Estimates for ideal, clean interfaces

TaP(001) (I41md) on a NiSi(011) (Pnma) substrate was studied in estimated r²SCAN+rVV10, where its work of separation equals 4.35 J/m². Within estimated r²SCAN+rVV10, Ta3B2(110) (P4/mbm) on an AuSn(10-11) (P63/mmc) substrate is found to have a work of separation of 3.16 J/m². I4/mcm AgAuF4(110) on Fm-3m RbF(100) was studied in estimated r²SCAN+rVV10, where its work of separation equals 0.46 J/m². Hf5Te4(110) (I4/m) on a Pd3B(001) (Pnma) substrate was studied in estimated r²SCAN+rVV10, where its work of separation equals 2 J/m². Within estimated r²SCAN+rVV10, NbB2(10-11) (P6/mmm) on a Ti2InN(0001) (P63/mmc) substrate is found to have a work of separation of 4.49 J/m². Within estimated r²SCAN+rVV10, LiTl(110) (Pm-3m) on a FeAl3Si2(001) (Pbcn) substrate is found to have a work of separation of 1.62 J/m². Ir4Si5(001) (P21/m) on a RbHoS2(0001) (R-3m) substrate was studied in estimated r²SCAN+rVV10 (remark: this method failed a lab check: work of separation), where its work of separation equals 0.34 J/m². Within estimated r²SCAN+rVV10, CuAl(001) (C2/m) on a NbSi2(10-10) (P6222) substrate is found to have a work of separation of 3.23 J/m². Within estimated r²SCAN+rVV10, Pm-3m HoHg(110) on Pnma TiB(001) is found to have a work of separation of 2.98 J/m². PbTiO3(110) (Pm-3m) on a Li2S(110) (Fm-3m) substrate was studied in estimated r²SCAN+rVV10, where its work of separation equals 1.4 J/m². Within estimated r²SCAN+rVV10, P63/mcm Zr5Si3(10-10) on Ia-3 Sc2O3(110) (remark: this method failed a lab check: work of separation) is found to have a work of separation of 1.93 J/m². ScB12(100) (Fm-3m) on a HoMg(110) (Pm-3m) substrate was studied in estimated r²SCAN+rVV10, where its work of separation equals 3.5 J/m². Within estimated r²SCAN+rVV10, V(100) (Im-3m) on an IrAs3(100) (Im-3) substrate (remark: this method failed a lab check: work of separation) is found to have a work of separation of 4.06 J/m². Within estimated r²SCAN+rVV10, Cu2O(111) (Pn-3m) on an AlN(10-10) (P63mc) substrate is found to have a work of separation of 2.6 J/m². Within estimated r²SCAN+rVV10, InTe(111) (Fm-3m) on an YAg(100) (Pm-3m) substrate is found to have a work of separation of 2.6 J/m². Pd2B(101) (Pnnm) on a Re(10-11) (P63/mmc) substrate was studied in estimated r²SCAN+rVV10, where its work of separation equals 4.72 J/m². Pb(100) (Fm-3m) on a PdTe(10-10) (P63/mmc) substrate was studied in estimated r²SCAN+rVV10, where its work of separation equals 0.88 J/m². CuAl(10-1) (C2/m) on a CaS(100) (Fm-3m) substrate was studied in estimated r²SCAN+rVV10 (remark: this method failed a lab check: work of separation), where its work of separation equals 1.05 J/m². Within estimated r²SCAN+rVV10, P42/mnm RuO2(100) on I-42d AgInTe2(110) (remark: this method failed a lab check: work of separation) is found to have a work of separation of 0.89 J/m². R-3m Ca2PI(0001) on P-3m1 SnS2(0001) was studied in estimated r²SCAN+rVV10, where its work of separation equals 0.16 J/m². Within estimated r²SCAN+rVV10, ScPd3(111) (Pm-3m) on a MgPSe3(0001) (R-3) substrate (remark: this method failed a lab check: work of separation) is found to have a work of separation of 1.13 J/m². Within estimated r²SCAN+rVV10, LaPd3(100) (Pm-3m) on a Sb2Se3(100) (Pnma) substrate (remark: this method failed a lab check: work of separation) is found to have a work of separation of 1.78 J/m². Within estimated r²SCAN+rVV10, TaS2(0001) (P63/mmc) on a Bi2TeO6(010) (Cmce) substrate (remark: this method failed a lab check: work of separation) is found to have a work of separation of 0.35 J/m². Within estimated r²SCAN+rVV10, ErSb(100) (Fm-3m) on an Ir3Ge7(100) (Im-3m) substrate is found to have a work of separation of 1.45 J/m².